AuCo₃Si₂ (Pmma, orthorhombic)
functional: ML-r²SCAN
lead of parallel spins over the best other order: -7 meV per magnetic atom

BaHfCa2 (P4/mmm)
functional: ML-r²SCAN
interband ε2 (3 eV): 4.91

Co₅Ge₅V₄ (I4̄, tetragonal)
functional: ML-r²SCAN
bulk over shear modulus: 2.17

2H-AgAlO₂(112̄0) with a tetragonal PbF₄(001) overlayer
functional: ML-r2SCAN+rVV10
shortest distance across: 1.82 Å

amorphous Sr66Zr29Te5 oxide
functional: ML-r2SCAN+rVV10
remark: a learned potential made the glass
mean coordination of the cations: 5.87

BaO₈PdSb₂ (P3̄, trigonal)
functional: ML-r2SCAN shifted to the HSE06 gap
onset of direct absorption at 10 per μm: 3.76 eV

AgMg₂MnS₄ (I4̄2m, tetragonal)
functional: ML-r²SCAN
mean sound speed: 2.27 km/s

P6/mmm SrPd5(0001) on P63/mcm Ti5Si3(0001)
functional: ML-r2SCAN+rVV10
contact potential: 2.00 eV

AgS₄SiYb (P2₁, monoclinic)
functional: ML-r²SCAN
transverse sound speed: 2.02 km/s

AuGaPd (P6₃/mmc, hexagonal)
functional: ML-r²SCAN
elastic constant (C11): 228 GPa

B₁₃Gd₃O₂₄ (C2, monoclinic)
functional: ML-r²SCAN
Debye temperature: 578 K

MoO₁₂Ta₂Zn₄ (C2/m, monoclinic)
functional: ML-r2SCAN+U
mean phonon frequency: 347 cm-1